Estimates, from a fitted model

# ML-estimated volume per atom [Å³ per atom]; ML-estimated indentation hardness [HV]; ML-estimated bulk modulus B [gigapascals]; ML-estimated energy of formation [eV atom⁻¹]
Se2SN2O10 is 14.20 158 19 -0.64
LuGa is 22.4 383 77 -0.67
Sm$_2$FeO$_4$F is 13.06 625 140 -3.23
Cs$_{0.95}$Rb$_{0.05}$C$_2$S$_2$NO$_4$F$_6$ is 16.02 117 10 -1.39
LiTa$_2$PO$_8$ is 11.86 881 110 -2.88
NaCa$_2$Nb$_3$O$_{10}$ is 12.85 679 110 -3.01
Rb$_{0.3}$Cu$_{1.62}$O$_{0.78}$N$_{0.3}$ is 15.40 295 58 -0.48
Ba$_{0.98}$La$_{0.02}$TiO$_3$ is 12.88 682 120 -3.46
CuBiSeCl$_2$ (Cmcm) is 23.0 93 41 -0.68
Mn$_3$Li$_2$O$_7$ is 9.73 742 110 -2.06
CrSr$_2$RuO$_7$ is 13.52 625 100 -2.29
Re$_2$N$_{0.2}$P$_{0.8}$ is 13.23 1332 330 -0.21
K$_6$Zn$_4$W$_2$O$_{13}$ is 15.74 336 57 -2.07
K$_6$NaHgHoSe$_6$ is 31.1 94 26 -1.37
Zn2Pb3O8 is 13.40 470 120 -1.19
Er$_{0.85}$ZrHo$_{0.15}$Sb is 24.5 411 80 -0.91
Ge3H2P2NCl4 is 21.8 182 14 -0.58
ZrHCu$_4$ is 11.80 608 140 -0.18
SrScBO$_4$ is 12.23 792 120 -3.43
KIr2P2 (I4/mmm) is 19.86 652 64 -0.69
H3C5CuO5 is 10.82 308 20 -0.57
Fe2PbO4 is 14.20 373 72 -1.52
Cs$_2$VCl$_5$O is 29.3 105 10 -1.92
K$_3$B$_7$O$_{12}$ is 12.04 590 39 -2.65